Calculated results with some random noise added

* monoclinic hafnium(IV) oxide (space group P21/c), Si_Hf–O_i pair: approximate HSE06 hybrid DFT ε(2+/+) − Ev -0.02 eV
* hafnium(IV) silicate (space group I41/amd), V_O: approximate HSE06 hybrid DFT ε(0/2−) − Ev 5.91 eV
* ordered Hf0.5Zr0.5O2 (space group Pc), Y_Hf–Y_Zr pair, ordered alloy phase: approximate HSE06 hybrid DFT (remark: the host may rearrange around Y_Hf–Y_Zr(+1)) ε(+/0) − Ev 0.68 eV
* β-gallium sesquioxide (space group C2/m), Al_Ga–Fe_Ga pair: approximate HSE06 hybrid DFT ε(+/0) − Ev 0.96 eV